| crystal | space group | case | theory | remark | result |
|---|---|---|---|---|---|
| 1L MoSi₂N₄/TiS₂ | - | - | ML-r²SCAN+rVV10 with HSE06 band edges | this method failed a lab check | Φ_Bn 1.94 eV |
| LiAlSi4O10 | P2/c | neutral O vacancy, O-rich | ML-r2SCAN | - | formation energy E_f 5.68 eV |
| junction between Si₀.₁₈₇₅Ge₀.₈₁₂₅ and Zn₀.₇₅Cd₀.₁₈₇₅Mg₀.₀₆₂₅Se grown on Si₀.₂₅Ge₀.₇₅(001) | - | - | ML-HSE06+SOC | this method failed a lab check | E_v(Si₀.₁₈₇₅Ge₀.₈₁₂₅) - E_v(Zn₀.₇₅Cd₀.₁₈₇₅Mg₀.₀₆₂₅Se) 1.31 eV |
| glassy As₀.₄₁Se₀.₃₄Te₀.₂₅ | - | - | ML-r²SCAN+rVV10 | a learned potential made the glass | material density 4.85 g/cm³ |
| ordered Sn₀.₂₅Ge₀.₇₅O₂ | Immm | point defect Au_{Sn} | an ML model of the study of a defect (r²SCAN, against HSE06's band edges, with one trapped carrier's self-interaction removed) | further charges may be stable | E_form (mid-gap Fermi level, growth conditions favoring the defect) 3.50 eV |
| IrAcSe3 | Pnma | - | ML-HSE06+D3 | - | estimated band gap 1.19 eV |
| Zn₅Al₂O₈ | I4/mmm | - | ML-r2SCAN | - | formation energy -2.08 eV/atom |
| CdBi₂F₁₂ | P1̄ | - | ML-HSE06 | - | estimated band gap 4.43 eV |
| melt-quenched amorphous Sc₀.₈₇Si₀.₀₇Nb₀.₀₆ | - | - | ML-r2SCAN | a learned potential made the glass | energy of formation -0.01 eV/atom |
| Pt₆TiSc₅ | Immm | - | ML-r2SCAN | - | free-carrier plasma frequency 5.13 eV |
| Zr₃La₄O₁₂ | P1 | - | ML-HSE06 | - | ε_inf 4.14 |
| Sr3NiGe2O8 | C2/c | - | ML-r2SCAN | without LO-TO splitting | top zone-centre optical mode 842 cm-1 |
| amorphous In19Ge24Se57 | - | - | ML-r²SCAN+rVV10 | a learned potential made the glass | material density 5.06 g/cm³ |
| Pb₄SrO₉ | P321 | point defect Oᵢ | ML-HSE06 | further charges may be stable | (0/+1) charge transition level above the VBM 1.37 eV |
| RhCo₁₂Ge₃(111) | Fm3̄ | - | ML-r2SCAN | - | work function 4.59 eV |
| WZrSrO₆ | P3̄1c | interstitial Sr diffusion, ion charge: 2, path: the easiest | ML-r²SCAN on a learned potential's paths | - | E_mig 0.98 eV |
| ZrSr₂BaO₅ | P1̄ | point defect Va_{O}×, μ_O at the O-rich limit | ML-r²SCAN+rVV10 | - | formation energy E_f 6.68 eV |
| InRh₆Mn₅ | Immm | - | ML-r2SCAN | - | free-carrier plasma frequency 3.36 eV |
| Ruddlesden-Popper Zn₂K₃F₇ | - | - | ML-HSE06 | - | ε_inf 2.08 |
| HgCd₂PIBr₂ | R3m | - | ML-r²SCAN and r²SCAN+rVV10 | - | ε_inf 5.15 |
| Se in Rh at 600 K | - | - | ML-r2SCAN | - | intergranular segregation free energy -1.11 eV |
| YbAg10Ge7 | Pm | - | ML-r2SCAN | - | formation energy 0.02 eV/atom |
| RhSbO₄ | I4₁md | - | ML-r2SCAN | - | formation energy -1.30 eV/atom |
| AlN(0001) with a CaSi overlayer | - | - | ML-r²SCAN with HSE06 band edges | this method failed a lab check | Φ_Bn 1.58 eV |